1. NaHF₂(011̄2) [R3̄m]/HfO₂(001) [Pbca] interface: ML-r2SCAN+rVV10 with HSE06 band edges valence band offset ΔEv (positive if lower in HfO₂) -2.93 eV
2. I-4 ZnAl2Se4(100) on Fm-3m CaO(100): ML-r2SCAN+rVV10 with HSE06 band edges valence band offset ΔEv (positive if lower in CaO) -1.81 eV
3. SrBiO₃(010) [P2₁/c]/SrO(100) [Fm3̄m] interface: ML-r2SCAN+rVV10 with HSE06 band edges valence band offset ΔEv (positive if lower in SrO) 0.92 eV
4. La₂GeI₂(0001) [R3̄m]/WSe₂(0001) [P6₃/mmc] interface: ML-r2SCAN+rVV10 with HSE06 band edges valence band offset ΔEv (positive if lower in WSe₂) -0.03 eV
5. CaTiO₃(100) [Pnma]/Ga₂AsP(100) [P4̄m2] [zincblende (110)] interface: ML-r2SCAN+rVV10 with HSE06 band edges valence band offset ΔEv (positive if lower in Ga₂AsP) -3.70 eV
6. ScTaO₄(010) [P2/c]/Te₂O₅(001) [P2₁] interface: ML-r2SCAN+rVV10 with HSE06 band edges valence band offset ΔEv (positive if lower in Te₂O₅) -0.08 eV
7. LaTaO₄(001) [P2₁/c]/BeO(101̄0) [P6₃mc] interface: ML-r2SCAN+rVV10 with HSE06 band edges valence band offset ΔEv (positive if lower in BeO) 0.42 eV
8. Ca₂SnO₄(010) [Pbam]/KErS₂(0001) [R3̄m] interface: ML-r2SCAN+rVV10 with HSE06 band edges (remark: 4f levels left out) valence band offset ΔEv (positive if lower in KErS₂) -1.98 eV
9. I41/a SrMoO4(001) on Fddd RuAl2(111), fit 2: ML-r2SCAN+rVV10 with HSE06 band edges valence band offset ΔEv (positive if lower in RuAl₂) -5.03 eV
10. RuS₂(100) [Pa3̄]/MoS₂(0001) [R3m] interface: ML-r2SCAN+rVV10 with HSE06 band edges valence band offset ΔEv (positive if lower in MoS₂) -0.44 eV
11. GeS(100) [Pnma]/BaSnO₃(100) [Pm3̄m] interface: ML-r2SCAN+rVV10 with HSE06 band edges valence band offset ΔEv (positive if lower in BaSnO₃) 2.25 eV
12. CaZnF₄(112) [I4₁/a]/TeO₂(110) [P4₁2₁2] interface: ML-r2SCAN+rVV10 with HSE06 band edges valence band offset ΔEv (positive if lower in TeO₂) -3.00 eV
13. Mg₂Ge(111) [Fm3̄m]/CaSe(100) [Fm3̄m] interface: ML-r2SCAN+rVV10 with HSE06 band edges valence band offset ΔEv (positive if lower in CaSe) 2.11 eV
14. BN(0001) [P6₃/mmc]/KAs(001) [P2₁2₁2₁] interface: ML-r2SCAN+rVV10 with HSE06 band edges valence band offset ΔEv (positive if lower in KAs) -4.26 eV
15. Ag₂GeS₃(100) [Cmc2₁]/Al₄GeS₄(110) [Cmc2₁] interface: ML-r2SCAN+rVV10 with HSE06 band edges valence band offset ΔEv (positive if lower in Al₄GeS₄) -0.15 eV
16. HfO₂(001) [P4₂/nmc]/MgAs₄(101) [P4₁2₁2] interface: ML-r2SCAN+rVV10 with HSE06 band edges valence band offset ΔEv (positive if lower in MgAs₄) -3.95 eV